Estimates, from a fitted model

# ML-estimated E_g [electron volts]; ML-estimated modulus of rigidity [GPa]; ML-estimated bulk modulus K [GPa]; ML-estimated ε_∞
CaZn3O4: 3.52 36 115 3.54
In0.991Se0.999B0.01 (P6_3/mmc, no. 194): 1.35 15 30.0 7.5
Ga0.05B0.95: 1.87 170 198 8.6
RbTbHgTe3: 1.63 13 22.8 7.3
SrSiAg2Se4: 1.60 16 44.6 6.7
KFe2GaO5: 2.08 49 112 4.12
LiDyBaSe3: 2.64 26 44.2 5.5
Sm2CuSe2S2O14: 3.35 28 50 3.07